Estimates, from a fitted model

For each compound: ML-estimated elastic constant C13 [GPa]; ML-estimated rigidity [gigapascals]; ML-estimated enthalpy of formation ΔH_f [eV/atom]; ML-estimated bulk modulus [gigapascals]; ML-estimated thermal conductivity [W/mK]
Ni5Si3 | 133 73 -0.49 189 20.7
Er0.96Ho0.04 | 23.4 28.3 -0.09 44.8 9.3
Ge2Mo5Si | 142 114 -0.26 235 12.5
TaN0.6237Cs0.1863O0.13 | 107 102 -1.07 205 12.8
Os0.99Ru0.01 | 221 276 -0.04 409 102
Ti0.99Se0.01 | 70 47.5 -0.06 106 20.5
Si3PbS7 | 18.7 16.7 -0.76 28.4 1.14
SrH2O2 | 10.4 19.6 -2.01 31.8 8.1